A fitted model's guesses.

Calculations on the InGaP<sub>2</sub>(001)/Hf<sub>5</sub>Si<sub>3</sub> interface with ML-r2SCAN with HSE06 band edges (remark: this method failed a lab check) yield an electron Schottky barrier of 0.8 eV.
With ML-r2SCAN with HSE06 band edges, we obtain for the Si(110)/NbC interface (remark: this method failed a lab check) an electron Schottky barrier of 0.4 eV.
Calculations on CuS2 on AlGaSb2(001) with ML-r2SCAN with HSE06 band edges (remark: this method failed a lab check) yield an electron Schottky barrier of 0.4 eV.
Calculations on the Cd<sub>2</sub>SeTe(110)/CaSn<sub>3</sub> interface with ML-r2SCAN with HSE06 band edges (remark: this method failed a lab check) yield an electron Schottky barrier of -0.3 eV.
With ML-r2SCAN with HSE06 band edges, we obtain for V3Sn on AlN(0001) (remark: this method failed a lab check) an electron Schottky barrier of 2.2 eV.
With ML-r2SCAN with HSE06 band edges, we obtain for Hf5Si3 on Si(111), with segregated Pd (remark: this method failed a lab check) an electron Schottky barrier of 0.5 eV.
With ML-r2SCAN with HSE06 band edges, we obtain for the Si(100)/TiCu<sub>2</sub>Al interface, with interfacial B (remark: this method failed a lab check) an electron Schottky barrier of 0.4 eV.
Calculations on the diamond(111)/TiRu interface with ML-r2SCAN with HSE06 band edges (remark: this method failed a lab check) yield an electron Schottky barrier of 4.1 eV.
With ML-r2SCAN with HSE06 band edges, we obtain for the AlN(0001)/HfB<sub>2</sub> interface (remark: this method failed a lab check) an electron Schottky barrier of 3.4 eV.
With ML-r2SCAN with HSE06 band edges, we obtain for TiRh3 on 3C-SiC(001) (remark: this method failed a lab check) an electron Schottky barrier of 0.7 eV.
With ML-r2SCAN with HSE06 band edges, we obtain for the AlGaN<sub>2</sub>(10-10)/ScB<sub>2</sub> interface (remark: this method failed a lab check) an electron Schottky barrier of 1.8 eV.
Calculations on BaSi on InGaAs2(001) with ML-r2SCAN with HSE06 band edges (remark: this method failed a lab check) yield an electron Schottky barrier of -0.3 eV.